Compound	Functional	Remark	Result
amorphous germanium-antimony-sulfur (62 at.% Ge, 16 at.% Sb and 22 at.% S)	ML-r2SCAN+rVV10	a learned potential made the glass	formation energy per atom (E_form) 0.04 eV atom⁻¹
SrGa2Te4 (010) (Cccm)/BaSnO3 (110) (Pm-3m) heterostructure	ML-r2SCAN+rVV10 with HSE06 band edges	-	valence band offset (SrGa2Te4 relative to BaSnO3) 2.67 eV